ML estimates for materials that may not exist (not calculations).

ML-r2SCAN+U run on O6Sc3Y (#17) (remark: without LO-TO splitting) finished: maximum zone-center phonon frequency (no LO-TO splitting) = 692 cm-1
ML-HSE06 run on O11P4Zn (#14), (010) face, from the bulk band edges finished: ionization energy = 10.72 eV
ML-r2SCAN run on CeLa3N4 (#221) finished: incompressibility = 131 GPa
ML-r2SCAN+rVV10 run on amorphous Ti65Al20Lu15 oxide (remark: a learned potential made the glass) finished: formation energy per atom = -3.38 eV atom⁻¹